Estimates for ideal, clean interfaces

| Compound | Theory | Remark | Work of separation (WoS) [J m-2] |
|---|---|---|---|
| PaIr₃(100) [Pm3̄m] deposited on CoB(210) [Pnma] | ML-r²SCAN+rVV10 | - | 4.77 |
| CaAg(001) [Cmcm] deposited on RbLaO₂(101̄4) [R3̄m] | ML-r²SCAN+rVV10 | this method failed a lab check: work of separation | 0.66 |